# Predictions of a model fitted to DFT for known or invented materials

According to ML-hybrid DFT (HSE06), hexagonal LiCo [P-6m2, #187] has a predicted Eg of 0.00 eV.
At the ML-hybrid DFT (HSE06) level, orthorhombic LiHfSbS₄ [Imma, #74] shows a predicted Eg of 1.25 eV.
At the ML-hybrid DFT (HSE06) level, KCa4P2I3 [C2/m] shows a predicted Eg of 2.50 eV.
According to ML-hybrid DFT (HSE06), orthorhombic SrLaScO₄ [Cmc2₁, #36] has a predicted Eg of 5.14 eV.
According to ML-hybrid DFT (HSE06), monoclinic Bi₃TeS₆ [P2₁/m, #11] has a predicted Eg of 0.06 eV.
According to ML-DD-r2SCANH with spin-orbit coupling, triclinic K₇Gd₆Br₇O₁₀ [P1, #1] has a predicted Eg of 4.83 eV.
At the ML-hybrid DFT (HSE06) level, monoclinic MgAl₂SnN₄ [Pc, #7] shows a predicted Eg of 3.60 eV.
According to ML-hybrid DFT (HSE06), tetragonal Sr₃Cd₃Pd₄O₁₄ [I4/mmm, #139] has a predicted Eg of 1.36 eV.
According to ML-hybrid DFT (HSE06), SrSnBi2 [P4/mmm] has a predicted Eg of 0.00 eV.
At the ML-hybrid DFT (HSE06) level, orthorhombic CeEuCr₂O₆ [Imm2, #44] shows a predicted Eg of 0.04 eV.
According to ML-hybrid DFT (HSE06), triclinic BCO₂F₆ [P1, #1] has a predicted Eg of 5.37 eV.
According to ML-hybrid DFT (HSE06), Li2SrO2 [P-3m1] has a predicted Eg of 5.76 eV.
At the ML-hybrid DFT (HSE06) level, tetragonal ZnFe₂S₄ [I-42m, #121] shows a predicted Eg of 2.14 eV.
At the ML-hybrid DFT (HSE06) level, Tb2(CN2)3 [R-3c] (remark: 4f levels left out) shows a predicted Eg of 5.24 eV.
At the ML-hybrid DFT (HSE06) level, TiHf2Se6 [C2/m] shows a predicted Eg of 0.58 eV.
At the ML-hybrid DFT (HSE06) level, Cs3TaTe4 [Imm2] shows a predicted Eg of 2.21 eV.
According to ML-hybrid DFT (HSE06), Y2AsSe [I41/amd] has a predicted Eg of 0.00 eV.
According to an ML model of an optimally tuned hybrid with spin-orbit coupling, PbCrO(BO3) [Pnma] has a predicted Eg of 3.89 eV.
According to ML-hybrid DFT (HSE06), cubic KIn₃Te₅ [P2₁3, #198] has a predicted Eg of 1.67 eV.
At the ML-hybrid DFT (HSE06) level, monoclinic Ho₉Sn₂As₃Pb₈S₂₈ [P2, #3] (remark: 4f levels left out) shows a predicted Eg of 1.33 eV.
At the ML-hybrid DFT (HSE06) level, ScSi6AuSe4 [P2/c] shows a predicted Eg of 0.72 eV.
According to ML-hybrid DFT (HSE06), tetragonal Ba₄B₅SiAsO₁₂ [I-4, #82] has a predicted Eg of 3.50 eV.
At the ML-hybrid DFT (HSE06) level, triclinic Ba₂WO₄ [P1, #1] shows a predicted Eg of 0.97 eV.
At the ML-hybrid DFT (HSE06) level, trigonal Li₂CaTiO₄ [P3₁21, #152] shows a predicted Eg of 6.14 eV.